Machine-learning estimates, not calculations

cuprite dicopper oxide, diffusion of interstitial Br, charge state +1; estimated r²SCAN; migration barrier: 0.69 eV
cubic indium monophosphide [F-43m], Y–Se complex (Y(In)–Se(P)); surrogate HSE06; association energy (neutral pair from neutral constituents, isolated defects minus complex): 0.08 eV
3C-carborundum, diffusion of interstitial Sn, charge state +1; ML-estimated HSE06; migration barrier: 2.1 eV
wurtzite GaN [P63mc], Re on Ga's site next to interstitial H; ML-estimated HSE06; association energy (EF at the VBM, isolated defects minus complex): -1.44 eV